K2TeBr2Cl4 (I4/m)
functional: ML-r²SCAN+rVV10
conduction-band effective mass: 0.65 mₑ

CaBAlS4 (Cmcm)
functional: ML-DFT (r2SCAN)
optical dielectric constant: 4.62

Sr3Er2Cu2PtO10 (C2/m), temperature: 300 K
functional: ML-DFT (r2SCAN)
lattice thermal conductivity without isotope scattering: 3.8 W/(m K)

sodium lithium manganese oxide NaLiMnO3 (C2/m)
functional: ML-r²SCAN+U
estimated band-gap energy: 2.43 eV

Li2Ti3Mn2Sn2F10 (P-1)
functional: ML-DFT (r2SCAN)
estimated band-gap energy: 0.36 eV

monolayer SnS on NiSi2(111)
functional: ML-r²SCAN+rVV10 with HSE06 band edges
remark: this method failed a lab check
electron injection barrier: 1.02 eV

Ca2GeC2 (201) surface (Cmce)
functional: ML-r²SCAN+rVV10
E_surf: 1.01 J m⁻²

SrSn0.75Ti0.25O3/BaHf0.25Ge0.75O3 on PrScO3(001)
functional: an ML model of a dielectric-dependent hybrid + SOC
remark: this method failed a lab check
valence band offset (SrSn0.75Ti0.25O3 relative to BaHf0.25Ge0.75O3): -0.38 eV

Pd(001) on ThO2(111) (fluorite structure)
functional: ML-r²SCAN+rVV10
remark: this method failed a lab check
reversible work per unit area to separate the interface into two free surfaces: 1.37 J m⁻²

Nb5Mo (P4/mmm)
functional: ML-DFT (r2SCAN)
compression modulus: 188 GPa

non-crystalline 84SiO2–6.4La2O3–9.6MgO (mol%)
functional: ML-r²SCAN+rVV10
remark: a learned potential made the glass
gravimetric density: 2.90 g/cm³

strontium gold germanide Sr2AuGe (Fm-3m), (110) surface plane
functional: ML-DFT (r2SCAN)
E_surf: 0.57 J m⁻²

amorphous Pa0.8Ta0.2O2.5 on GaN
functional: ML-r²SCAN with hybrid band edges
remark: a learned potential made the glass; this method failed a lab check
conduction-band offset ΔEc (Pa0.8Ta0.2O2.5 relative to GaN): 1.19 eV

magnesium in cobalt at 900 K
functional: ML-DFT (r2SCAN)
GB segregation free energy: -0.50 eV

InxAl1−xSb (x = 0.375)–InxGa1−xSb (x = 0.4375) heterointerface, pseudomorphic on InAs0.3125Sb0.6875(001)
functional: ML-HSE06 + SOC
remark: this method failed a lab check
conduction band offset (In0.4375Ga0.5625Sb relative to In0.375Al0.625Sb): -0.72 eV

monoclinic ZrSe3(001)/zircon-type ZrSiO4(100) interface
functional: ML-r²SCAN+rVV10 with HSE06 band edges
valence band offset (ZrSe3 relative to ZrSiO4): 3.00 eV

InAs0.25P0.75/AlAs0.1875Sb0.8125 on InAs(001)
functional: ML-HSE06 + SOC
remark: this method failed a lab check
conduction band offset (AlAs0.1875Sb0.8125 relative to InAs0.25P0.75): 0.97 eV

amorphous Ge57Ta24Cu19 oxide
functional: ML-r²SCAN+rVV10
remark: a learned potential made the glass
gravimetric density: 5.17 g/cm³

In0.625Ga0.375As0.0625P0.9375/GaAs0.9375P0.0625 on GaAs(001)
functional: ML-HSE06 + SOC
remark: this method failed a lab check
conduction band offset (GaAs0.9375P0.0625 relative to In0.625Ga0.375As0.0625P0.9375): 0.03 eV

Pb(100)/ML antimonene
functional: ML-r²SCAN+rVV10 with HSE06 band edges
remark: this method failed a lab check
electron injection barrier: 0.68 eV

Sr-Mg-Pd-Ag compound SrMgPdAg (R3m)
functional: ML-DFT (r2SCAN)
electrical resistivity at 300 K: 9.5 micro-ohm cm

lead niobium oxide PbNb2O6 (C2/c), neutral vacancy on the O sublattice, O-rich
functional: ML-hybrid DFT (HSE06)
energy of formation: 4.90 eV

non-crystalline 53.8Y2O3–29.2ZrO2–16.9HfO2 (mol%)
functional: ML-DFT (r2SCAN)
remark: a learned potential made the glass
static relative permittivity: 19.9

calcium palladium oxide CaPdO3 (P-1)
functional: ML-DFT (r2SCAN)
mh: 3.3 mₑ